Predictions of a model fitted to DFT for materials that may not exist (not simulated directly).

| Formula | Theory | Wad (unrelaxed) [J/m^2] |
|---|---|---|
| monolayer BiOBr in contact with VTe₂ | ML-r2SCAN+rVV10 | 0.23 |
| monolayer α-In₂Se₃ (octahedral In down) in contact with Ni (100) | ML-r2SCAN+rVV10 | 4.27 |
| monolayer SnSe₂ in contact with TiN (110) | ML-r2SCAN+rVV10 | 3.55 |
| monolayer α-In2Se3 (octahedral In down) on Ni(111) | ML-r2SCAN+rVV10 | 1.91 |